Estimates, from a fitted model

compound | ML-estimated electron work function [eV]
H₈AuC₂S₂BrO₄, 5.2
Tl₀.₉Al₀.₁, 3.8
PdCdO₂, 5.1
MnAsSe₃, 5.1
ZrS₀.₉₈Se₁.₀₂ (P-3m1), 5.3
AuCo₆As₄, 4.9
AgAuBr₄, 5.9
H₈AuC₂BrN₄O₂, 5.4